Pt(100)/ZnIn2Se4(100) was studied in ML-r²SCAN+rVV10 (remark: this method failed a lab check), where its work of separation W_sep equals 2.26 J/m². Hf3AlN(001)/hexagonal Co(0001) was studied in ML-r²SCAN+rVV10 (remark: this method failed a lab check), where its work of separation W_sep equals 3.90 J/m².